Estimates for ideal, clean interfaces

surrogate r2SCAN+rVV10 run on CuRhO2(10-14) grown on tetragonal HfO2(101) finished: work of interfacial separation = 1.3 J m⁻²
surrogate r2SCAN+rVV10 run on Tl(10-10) grown on HoS(100) finished: work of interfacial separation = 0.9 J m⁻²
surrogate r2SCAN+rVV10 run on cubic ZnS(100) grown on YI3(0001) finished: work of interfacial separation = 0.2 J m⁻²
surrogate r2SCAN+rVV10 run on Im-3m Ta(100) on I-42d AgAlSe2(110) (remark: this method failed a lab check: work of separation) finished: work of interfacial separation = 2.7 J m⁻²
surrogate r2SCAN+rVV10 run on Hf(0001) on top of PtSi(011) (remark: this method has passed no lab check, and failed one on pairs that react) finished: work of separation (WoS) = 3.8 J m⁻²
surrogate r2SCAN+rVV10 run on Nb2O5(100) grown on hexagonal MoTe2(0001) finished: work of interfacial separation = 0.3 J m⁻²
surrogate r2SCAN+rVV10 run on Ni3Se2(10-11) grown on CoGa3(001) finished: work of interfacial separation = 2.1 J m⁻²
surrogate r2SCAN+rVV10 run on ScGe(111) grown on HfS2(0001) (remark: this method failed a lab check: work of separation) finished: work of interfacial separation = 0.6 J m⁻²